Formula  Theory  Remark  Ideal work of separation [J m⁻²]
GeS (100)/FeNi3 (111) interface  ML-r2SCAN+rVV10  this method failed a lab check  1.8
I4/mcm CsN3(112) on R-3m CsICl2(11-20), fit 2  ML-r2SCAN+rVV10  this method failed a lab check  0.2
SrMg (111)/Ge (111) interface, lattice match 2  ML-r2SCAN+rVV10  this method failed a lab check  2.1
Nb4O5 (101)/hexagonal ScSe (0001) interface  ML-r2SCAN+rVV10  this method failed a lab check  2.8
YSF (0001)/Be2C (111) interface  ML-r2SCAN+rVV10  this method failed a lab check  0.7
P21/m Zn3Mo2O9(001) on I-42d CuGaSe2(110)  ML-r2SCAN+rVV10  this method failed a lab check  0.6
CuPN2 (110)/SrMg2Sb2 (0001) interface  ML-r2SCAN+rVV10  this method failed a lab check  1.4
MgRh2O4 (100)/RbAu (110) interface  ML-r2SCAN+rVV10  this method failed a lab check  1.8
SrO (100)/Ge (111) interface  ML-r2SCAN+rVV10  this method failed a lab check  0.9
Cu (110)/La2Si2O7 (011) interface  ML-r2SCAN+rVV10  this method failed a lab check  1.0
tetragonal YSi2 (001)/Ru (10-10) interface, lattice match 2  ML-r2SCAN+rVV10  this method failed a lab check  4.9
Cs2TeCl6 (110)/RbGeI3 (110) interface  ML-r2SCAN+rVV10  this method failed a lab check  0.1
FeAs2 (010)/Pd5B2 (100) interface  ML-r2SCAN+rVV10  this method failed a lab check  2.3
Te (10-10)/Li3P (0001) interface  ML-r2SCAN+rVV10  this method failed a lab check  0.6
Os (0001)/Er2O2Se (0001) interface  ML-r2SCAN+rVV10  this method failed a lab check  1.5
ferroelectric orthorhombic HfO2 (100)/Ba2ZrS4 (110) interface  ML-r2SCAN+rVV10  this method failed a lab check  1.1
P63mc AlN(0001)B on R3m MoS2(0001), fit 2  ML-r2SCAN+rVV10  this method failed a lab check  0.7
Fm-3m Cu(100) on Cmcm Ta3N5(110)  ML-r2SCAN+rVV10  this method failed a lab check  1.7
Y4C5 (110)/Sr2ZnN2 (110) interface  ML-r2SCAN+rVV10  this method failed a lab check  1.3
hexagonal Si3N4 (10-10)/CoAl (100) interface, lattice match 4  ML-r2SCAN+rVV10  this method failed a lab check  4.0
AgAlS2 (103)/K3P (0001) interface  ML-r2SCAN+rVV10  this method failed a lab check  1.0
YP (100)/ZrB2 (10-11) interface  ML-r2SCAN+rVV10  this method failed a lab check  1.8
CsCuO (110)/ZnSe (110) interface  ML-r2SCAN+rVV10  this method failed a lab check  0.2
P21/m HfSe3(10-1) on P63mc CdS(10-10)  ML-r2SCAN+rVV10  this method failed a lab check  0.4
ZrAl3 (101)/ZnCl2 (010) interface  ML-r2SCAN+rVV10  this method failed a lab check  1.1
ZrS2 (0001)/SrNb4O6 (001) interface  ML-r2SCAN+rVV10  this method failed a lab check  1.2
NiSb2 (101)/WSi2 (001) interface, lattice match 2  ML-r2SCAN+rVV10  this method failed a lab check  1.9
MgCu2 (111)/PbS (100) interface, lattice match 2  ML-r2SCAN+rVV10  this method failed a lab check  1.3
R-3m Sb(0001) on Pm-3m Ti3InN(100)  ML-r2SCAN+rVV10  this method failed a lab check  1.7
F-43m ZnTe(110) on Fd-3m LaPt2(111), fit 4  ML-r2SCAN+rVV10  this method failed a lab check  1.7
trigonal GeO2 (10-10)/Ba2OS (001) [P4/nmm] interface  ML-r2SCAN+rVV10  this method failed a lab check  1.4
P-4m2 AlGaAs2(100) [zincblende (110)] on Fddd TiSi2(010)  ML-r2SCAN+rVV10  this method failed a lab check  1.7